| crystal | symmetry | functional | bulk modulus [GPa] |
|---|---|---|---|
| rubidium dysprosium sulfate (RbDy(SO4)2) | Pnna, orthorhombic | ML-r²SCAN | 44.2 |
| Ca2Mg6Al4Si3Ir3 | I-4m2, tetragonal | ML-r²SCAN | 89 |
| Li8Sr3Ba3Si4N12 | C2, monoclinic | ML-r²SCAN | 85 |
| Cu2Au5Ga intermetallic | I4/mmm, tetragonal | ML-r²SCAN | 149 |